Estimated by a model fitted to DFT

At the surrogate r2SCAN+rVV10 level, a film of NbAs₂(201̄) [C2/m] on Ag₂ZnSnS₄(110) [I4̄2m] (remark: this method failed a lab check: work of separation) shows a work of separation of 0.7 J/m².